Surrogate-model predictions

We ran estimated HSE06 on As$_{C}$–Pt$_{Si}$ in 4H-silicon carbide and found that its association energy (positive if bound) for neutral pair from neutral constituents is 2.75 eV.
When Al$_{Hf}$–Lu$_{Hf}$ in monoclinic hafnium oxide in #14 is calculated with ML-estimated HSE06, the association energy (positive if bound) for Al$_{Hf}^{0}$ + Lu$_{Hf}^{0}$ → (Al$_{Hf}$-Lu$_{Hf}$)$^{0}$ is 1.52 eV.